We used a machine-learned model to estimate what the named method would give for every value below; these are not calculations or measurements. Some random noise has been added.

Using estimated HSE06, we find that the total association energy (energy released when the vacancy and all dopants come together, all species neutral) for the Sn3AsV complex in diamond-cubic Ge (Fd-3m) is 3.0 eV.
Estimated HSE06 puts the complex binding energy (neutral defects, positive = bound) for In on Si's site next to Pd on Si's site in diamond cubic Si (Fd-3m) at 1.0 eV.
Property: pair binding energy (> 0 is attractive) for neutral pair from neutral constituents; system: the complex formed by substitutional Te and W in an interstitial position (Te_Si–W_i) in diamond cubic Si (Fd-3m, no. 227); estimated HSE06 value: -0.07 eV.
Estimated HSE06 | the complex formed by a substitutional Nb atom and a substitutional Sn atom in germanium (Ge) | binding energy (positive if they attract) (between neutral defects) | about 0.6 eV
This section concerns a vacant site bordered by one Se and one As in substitutional positions in silicon (Si), whose total binding energy (neutral cluster relative to all its separate neutral parts, positive if bound) in estimated HSE06 is 4.7 eV.
The estimated HSE06 capture energy (drop in energy on adding one neutral interstitial to the neutral cluster) for the Al_i defect held at a complex of one vacancy and one P on adjoining lattice sites in diamond cubic Si (Fd-3m) is about 6.0 eV.
Density functional theory with estimated HSE06 puts the trap binding energy (last interstitial only, all species neutral, positive if trapped) for interstitial sodium trapped by a monovacancy with three Bi substituted in its first shell in Si at about 1.1 eV.
In the estimated HSE06 description of a pair made of substitutional vanadium on the germanium site and substitutional manganese on the silicon site in zinc blende Si0.5Ge0.5 (F-43m, ordered alloy), the binding energy (positive if they attract) (between neutral defects) is about 2.8 eV.
The short answer is that the estimated HSE06 stepwise interstitial binding energy for a single molybdenum interstitial bound to a monovacancy with four N substituted in its first shell in Si-I (remark: all defects neutral) is -0.08 eV.
Note on interstitial Al next to interstitial Nb in diamond-cubic Ge (Fd-3m): complex binding energy for neutral defects (energy cost of separating the pair) with estimated HSE06 is 1.3 eV.
At the estimated HSE06 level, the pairing energy for neutral defects (> 0 is attractive) for a sulfur substitutional next to a manganese interstitial (S_Si–Mnᵢ) in diamond cubic elemental silicon (Fd-3m) is 0.73 eV.
The estimated HSE06 value of the binding energy (positive = bound) for neutral defects for the Ge–Cl complex (Ge_Si–Cl_Si) in Si-I is 0.3 eV.
